Surrogate-model predictions for known or invented materials

Substitutional vanadium on the strontium site in ordered Ba0.25Sr0.75F2 [Pm-3m] (in the growth that favours it most) was studied in ML-r2SCAN with HSE06 band edges (remark: further charges may be stable), where its defect formation energy at the valence band maximum (q = +1) equals -4.1 eV. Within ML-r2SCAN+U, Y2TiF8 [C2/m] is found to have a heat of formation with spin-orbit effects included of -3.8 eV/atom. ThRhAlH2 [P63/mmc] was studied in ML-r²SCAN, where its net magnetization equals 0.00 μB per atom. Within ML-r2SCAN+rVV10, the P63mc ZnO(11-20)/Fm-3m CaO(100) interface is found to have an interfacial dipole energy of 1.9 eV.